Ba9Sr5Ti4Mo8O39 in P222 by ML-r2SCAN+U (remark: without LO-TO splitting) -> top zone-centre optical mode 806 cm^-1